A fitted model's guesses (not first-principles results):

[ML-r²SCAN] BeTi3B4C in C2/c: αs (opaque sample) = 45 %
[ML-r²SCAN] Ba3Zn4Sn4 in Immm: αs (opaque sample) = 49 %
[ML-r2SCAN+rVV10] Sn3Co2Ge6Te9O3 in P1: αs (opaque sample) = 55 %
[ML-r²SCAN] La6GeSe2S3 in C2/m: αs (opaque sample) = 57 %